Output of a DFT surrogate for known or invented materials (not first-principles results)

[ML-r2SCAN+rVV10 with HSE06 band edges] SnO(001)/ZrGeTe4(010) heterojunction: valence band discontinuity ΔEv (positive if higher in the film) = 0.15 eV
[an ML model of a dielectric-dependent hybrid with spin–orbit coupling] LaScO3/KTaO3 on NaNbO3(001) (remark: this method failed a lab check): conduction band discontinuity ΔEc (positive if higher in the second layer) = -2.72 eV
[ML-r2SCAN+rVV10] Ca4Sb2SiO11 in Cmc21, orthorhombic: hole effective mass = 4.9 m₀
[ML-r2SCAN] La3CuH3IrC3O12 in P-1, triclinic (remark: without LO-TO splitting): highest phonon wavenumber at q = 0 (without LO–TO splitting) = 3221 cm⁻¹
[an ML model of a learned potential] amorphous Si23La13.5Ti3.2O36.2N24.2: density = 4.30 g cm⁻³
[ML-r2SCAN and r2SCAN+rVV10] YZnPO in R-3m, rhombohedral: static dielectric constant κ = 16.6
[ML-r2SCAN] MnIr2O6 in P321, trigonal: rigidity modulus = 112 GPa
[ML-r2SCAN with HSE06 band edges] HfNi2Ga/O-terminated diamond(110) (remark: this method failed a lab check): Ec − EF at the interface = 3.74 eV
[ML-HSE06 with spin–orbit coupling] Si0.3125Ge0.6875/Zn0.9375Mg0.0625Se on Ge(110) (remark: this method failed a lab check): conduction band discontinuity ΔEc (positive if higher in the second layer) = 0.06 eV
[ML-HSE06] Cs4Cu2Cd5S8 in C2, monoclinic: static dielectric constant κ = 9.6
[ML-r2SCAN, quasi-harmonic to first order] Ho2Ti18Co2Sb3C6 in P21/c, monoclinic: direction-averaged linear expansion coefficient αL(300 K) computed with the r2SCAN functional = 7.7 ppm/°C
[an ML model of a dielectric-dependent hybrid with spin–orbit coupling] PbTiO3/K0.5Ag0.5TaO3 on GdScO3(001) (remark: this method failed a lab check): valence band discontinuity ΔEv (positive if higher in the first layer) = 0.91 eV